1. Ni21Sc5La2 (space group Im-3): ML-DFT (r2SCAN) sunlight absorbed by an opaque piece 38.0 %
2. SiZn2Sn (space group Fm-3m): ML-DFT (r2SCAN) sunlight absorbed by an opaque piece 21.3 %